# Approximate values from a learned model for possibly hypothetical materials

Crystal  Space group  Method  Remark  Result
YPdAl2  Cmcm, orthorhombic  ML-DFT (r2SCAN)  -  elastic constant C66 46 GPa
MgMo2O7  P21  ML-hybrid DFT (HSE06)  -  normal-incidence reflectance below the band gap 0.064
C14H10IN  Cc  ML-r²SCAN+rVV10 shifted to the HSE06 gap  -  reciprocal dispersive power 13
Mg2CoW  I4mm, tetragonal  ML-DFT (r2SCAN)  -  ρ_calc 7.3 g/cm3
Cu4Ge2Ga  Cmmm  ML-DFT (r2SCAN)  -  product of electrical resistivity ρ and carrier mean free path λ 10 ×10⁻¹⁶ Ω m²
MgZnSiO4  Imma, orthorhombic  ML-DFT (r2SCAN)  -  elastic constant C12 91 GPa
amorphous aluminum hafnium zirconium oxynitride (Hf/(Al+Hf+Zr) = 0.11, Zr/(Al+Hf+Zr) = 0.08, N/(N+O) = 0.37)  -  ML-r²SCAN+rVV10  a learned potential made the glass  average bond distance 1.91 Å
Mn6CN3  P1  ML-DFT (r2SCAN)  -  elastic modulus (E) 183 GPa